Approximate values from a learned model for possibly hypothetical materials

Zn3AsTe2 (010) surface in Pbca, from the bulk band edges by ML-hybrid DFT (HSE06) → CBM depth below vacuum 3.9 eV
SrCa5O6 (001) surface in C2/m, from the bulk band edges by ML-DFT (r2SCAN) → CBM depth below vacuum -0.1 eV
V2NdRb3O8 (100) surface in P21/m, from the bulk band edges by ML-hybrid DFT (HSE06) (remark: 4f levels left out) → CBM depth below vacuum 0.5 eV
PbK2F4 (100) surface in Imm2, from the bulk band edges by ML-hybrid DFT (HSE06) → CBM depth below vacuum 0.6 eV